In place of calculations or measurements, all entries below give a machine-learned model's estimate of what the named method would yield. Some random noise has been added.

For a defect pair of antimony replacing hafnium and interstitial vanadium in hafnon (HfSiO4), we find the ML-estimated HSE binding energy Eb for neutral defects (> 0 is attractive) to be 2.7 eV.
Applied to the palladium-bromine pair (Pd_i–Br_Te) in cubic CdTe, ML-estimated HSE gives the pairing energy (neutral pair from neutral constituents, positive = bound) as 0.7 eV.
Using ML-estimated HSE, we find that the total neutral-cluster binding energy for a dopant-vacancy complex of composition SnN3V in diamond cubic Si is 7.35 eV.
System: a-Y0.6B0.4O1.5 on Si(001) with one Cl atom in an interstitial position at the interface (remark: an idealized interface; a learned potential made the glass); functional: ML-estimated r²SCAN; interface segregation energy (lowest-energy interface site minus semiconductor bulk site): about -5.2 eV.
Modelling Ge on W's site next to interstitial W in 2H-WSe2 (P63/mmc) with ML-estimated HSE, one finds that the E_bind (neutral defects, positive means attraction) is about 3.96 eV.
If ML-estimated r²SCAN is used for one S atom in an interstitial position at the junction of Hf5Ge3 and SiGe(110) (remark: an idealized interface), the resulting segregation energy (minimum dopant energy over interface sites minus its energy within the semiconductor) is -2.2 eV.
